Estimates for ideal, clean interfaces

bcc Ta(110)/fluorite-type HgF₂(100) by estimated r²SCAN+rVV10 (remark: this method failed a lab check: work of separation) -> work of separation 4.97 J/m²
Sc-terminated aluminium diboride-type ScB₂(112̄1)–Ir(001) interface by estimated r²SCAN+rVV10 (remark: this method has passed no lab check, and failed one on pairs that react) -> work of separation 4.19 J/m²